# ML estimates for materials that may not exist (not calculations)

According to ML-r2SCAN, HfNiY in Pnma has a single-crystal elastic constant C12 of 68 GPa.

At the ML-r²SCAN+U level, SiSc₂V₂H₈ in C2 shows a single-crystal elastic constant C12 of 50 GPa.

According to ML-r2SCAN, Cu₂MnIr₅B₂ (copper manganese iridium boride) in P4/mbm has a single-crystal elastic constant C12 of 201 GPa.

According to ML-r²SCAN+rVV10, KBeScS3 in Cmcm has a single-crystal elastic constant C12 of 18 GPa.

At the ML-r2SCAN level, Au2Mo3In4Ga in P-4m2 shows a single-crystal elastic constant C12 of 100 GPa.

According to ML-r2SCAN, intermetallic Zr₃Mg₃Rh in Fd-3m has a single-crystal elastic constant C12 of 61 GPa.

According to ML-r2SCAN, intermetallic Y₃Co₂Ag₂Ru₃ in Pm-3m has a single-crystal elastic constant C12 of 87 GPa.

According to ML-r2SCAN, GaRbH₂AsO₄F₃ in C2/c has a single-crystal elastic constant C12 of 22 GPa.

According to ML-r2SCAN, TiPtB (titanium platinum boride) in Cmcm has a single-crystal elastic constant C12 of 181 GPa.

At the ML-r2SCAN level, ZrPdSi₂ (zirconium palladium silicide) in Cmcm shows a single-crystal elastic constant C12 of 111 GPa.

At the ML-r2SCAN level, intermetallic Sc₃PdGa₂ in P4/mmm shows a single-crystal elastic constant C12 of 79 GPa.

At the ML-r2SCAN level, ZnLa(AlO3)2 in Amm2 shows a single-crystal elastic constant C12 of 130 GPa.